Estimates, from a fitted model

# ML-estimated average volume per atom [Å³]; ML-estimated formation enthalpy [eV/atom]
Co₃Pd: 12.14 -0.03
Zn₃Ag₂S₄: 19.88 -0.66